tetragonal MgGa2SiN4 (I-42m), manganese-on-silicon substitution (Mn_Si); ML-r2SCAN with HSE06 band edges (remark: further charges may be stable); (+1/0) level relative to the valence band maximum 1.6 eV
tetragonal MgP2 (I4122), phosphorus vacancy (V_P); ML-HSE06 (remark: further charges may be stable); (+1/0) level relative to the valence band maximum 1.4 eV
ZnWO4 (P2/c), Li on Zn's site; ML-HSE06 (remark: further charges may be stable); (+1/0) level relative to the valence band maximum 0.4 eV
rhombohedral gallium ferrite (R-3), magnesium-on-iron substitution (Mg_Fe); ML-HSE06 (remark: further charges may be stable); (+1/0) level relative to the valence band maximum 0.3 eV
orthorhombic scandium tungstate (Pbcn), zirconium-on-scandium substitution (Zr_Sc); ML-DD-RSH-CAM (remark: further charges may be stable); (+1/0) level relative to the valence band maximum 6.5 eV
Hf2ON2 (I4/mmm), Si on N's site; ML-HSE06 (remark: further charges may be stable); (+1/0) level relative to the valence band maximum 1.9 eV
Cd2Ge2AsP3 (Pc), interstitial Ge; ML-HSE06 (remark: further charges may be stable); (+1/0) level relative to the valence band maximum 0.9 eV
orthorhombic Sr4AgAuSe6 (Cmcm), gold vacancy (V_Au); ML-HSE06 (remark: further charges may be stable); (+1/0) level relative to the valence band maximum 0.5 eV